Estimates from a network trained on simulations for possibly hypothetical materials (not simulated directly)

SrC6N8 (Imm2) / ML-DFT-r2SCAN / hole polaron mass 12.1 m_e